This document contains no calculations or measurements, only machine-learned estimates of what each named method would give. Some random noise has been added.

[ML-r²SCAN+rVV10] The work of separation for Ga$_{2}$O$_{3}$(11$\bar{2}$0) (corundum structure) covered first with 11.7 atoms/nm² of H and then with Rh(001) (remark: this method failed a lab check: a work of adhesion's change between two substrates) is about 1.3 J/m^2.
Here the relaxed work of adhesion for the Bi(0001)/CoSi$_{2}$(111) (fluorite type) boundary decorated with 2.5e14 atoms/cm² of F (remark: this method has passed no lab check, and failed one on pairs that react) is given by ML-r²SCAN+rVV10 as about 0.83 J/m^2.
The ML-r²SCAN+rVV10 number for the relaxed work of separation (cost per unit area of detaching the film, with the impurity on the more favourable face) of the Ir(111)/MoB$_{2}$(01$\bar{1}$2) (rhombohedral MoB$_{2}$ type) stack with 1.3e15 atoms/cm² of F between the layers (remark: this method has passed no lab check, and failed one on pairs that react) is 0.4 J/m^2.
Question: For Sn(100) on YF$_{3}$(010) (β-YF3 type) with C at an areal density of 4.5 nm^-2 trapped beneath the film (remark: this method failed a lab check: a work of adhesion's change between two substrates), what is the interfacial work of separation (both surfaces relaxed, impurity retained by the one that binds it more strongly) in ML-r²SCAN+rVV10? Answer: about 0.41 J/m^2.
Entry for the interface between Ir(111) and OsB$_{2}$(210) (ruthenium diboride type) containing 12.6 O atoms per square nanometre (remark: not checked against measurements): ML-r²SCAN relaxed separation work = 0.38 J/m^2.
In this work, the relaxed work of adhesion for Tl(0001) deposited over 8.3 atoms/nm² of F on SiO$_{2}$(001) (α-cristobalite structure) (remark: this method failed a lab check: a work of adhesion's change between two substrates) at the ML-r²SCAN+rVV10 level is 1.8 J/m^2.
Applied to the Cr(110)/WB(112) (α-MoB type) boundary decorated with 0.42 ML of Cr (remark: this method has passed no lab check, and failed one on pairs that react), ML-r²SCAN+rVV10 gives the impurity-modified work of separation as about 3.62 J/m^2.
The short answer is that the ML-r²SCAN work of adhesion (energy per area to part the interface into relaxed surfaces, leaving the impurity where the energy is lower) for the W(110)/TiC(110) (rock salt type) stack with C at a dose of 1.1e15 cm^-2 between the layers (remark: not checked against measurements) is about 3.8 J/m^2.
In ML-r²SCAN, the work of separation (relaxed separated slabs minus the joined interface, per unit area, with the impurity on its preferred side) associated with an interface holding an amount of S equivalent to 0.40 ML between Pd(111) and TiO$_{2}$(101) (rutile structure) (remark: not checked against measurements) is about 0.05 J/m^2.
In the ML-r²SCAN description of the Cu(111)-on-Al-terminated Nb$_{2}$AlC(0001) (211 MAX type) interface carrying H impurities at 1.2e15 cm⁻² (remark: not checked against measurements), the work of separation after relaxation is 1.4 J/m^2.
Entry for an overlayer of Sb(0001) on C-terminated W$_{2}$C(110) (ζ-Fe2N type) with 7.5 atoms/nm² of S at the buried interface (remark: not checked against measurements): ML-r²SCAN relaxed separation work (lower of the values for leaving the impurity on the film or on the substrate) = about 0.0 J/m^2.
The work of separation (relaxed separated slabs minus the joined interface, per unit area, with the impurity on its preferred side) obtained with ML-r²SCAN for the Al$_{3}$Sc(111)-on-SiO$_{2}$(001) (α-cristobalite structure) interface carrying N at 8.3 atoms per nm² (remark: not checked against measurements) is 2.0 J/m^2.
